Rough figures, taken from calculations and perturbed at random

- monoclinic HfO2, Ca on Hf's site next to La on Hf's site: approximate HSE06 binding energy with the Fermi level at the conduction band's bottom -0.62 eV